Approximate values from a learned model for real and hypothetical materials (not first-principles results):

crystal; space group; system; functional; E_surf [J/m^2]
Na6Ca2V2Cd2O15; P-1; (100) face; ML-r2SCAN meta-GGA; 0.57